{"formula": "NiCu3Al4", "sg": "P4/mmm, no. 123", "xc": "ML-r²SCAN", "ωp,min [eV]": 5.5}
{"formula": "Ag8ZnAl2", "sg": "C2/m, no. 12", "xc": "ML-r²SCAN", "ΔEf with SOC [eV atom⁻¹]": 0.0}
{"formula": "W2MnPrO6", "sg": "C2/c, no. 15", "xc": "ML-r²SCAN", "remark": "4f moments left out", "energy gain of the FM state over the most stable alternative spin configuration [meV per magnetic atom]": -43}
{"formula": "Li3Mo3O9(AsO4)", "sg": "R-3m, no. 166", "xc": "ML-HSE06", "predicted minimum direct band gap [eV]": 4.2}
{"formula": "Ca2Sc2HfSiO2N2", "sg": "I4/mmm, no. 139", "xc": "ML-r²SCAN", "Young's modulus [GPa]": 222}
{"formula": "Gd2Zn(SO4)2(MoO3)2", "sg": "P-1, no. 2", "xc": "ML-r2SCAN+U", "maximum local moment m_max [μB]": 7}
{"formula": "SrHo4SnTe4S4", "sg": "Pna21", "xc": "ML-r²SCAN", "bulk modulus divided by modulus of rigidity": 1.8}
{"formula": "Pr12W5N15", "sg": "P-62m", "xc": "ML-r²SCAN", "imaginary part of the dielectric constant due to interband transitions at 0.75 eV": 17}
{"formula": "Mg2Cu9AsHO10", "sg": "P-1, no. 2", "xc": "ML-r2SCAN and HSE06", "birefringence": 0.19}
{"formula": "CsAgSiAs2", "sg": "Cmme", "xc": "ML-r2SCAN+rVV10 shifted to the HSE06 gap", "ideal solar conversion efficiency of a 0.5 micron thick PV cell without phonon-assisted absorption [%]": 21}
{"formula": "Na2AgAsO4", "sg": "I-42m, no. 121", "xc": "ML-r2SCAN shifted to the HSE06 gap", "ideal solar conversion efficiency of a 0.5 micron thick PV cell without phonon-assisted absorption [%]": 1}
{"formula": "La2ReN", "sg": "Immm, no. 71", "xc": "ML-r2SCAN+rVV10", "highest spin moment in any atom-centred sphere [μB]": 0.1}